Values estimated by a neural network for possibly hypothetical materials (not simulated directly):

crystal & space group & functional & result \\
\hline
TiMo3Sc8 & #156 & ML-r2SCAN & elastic tensor component C33 142 GPa \\
Fm-3m Co2MnGa(110) on Fm-3m Cu(100), fit 2 & - & ML-r2SCAN+rVV10 & junction contact potential 0.19 eV \\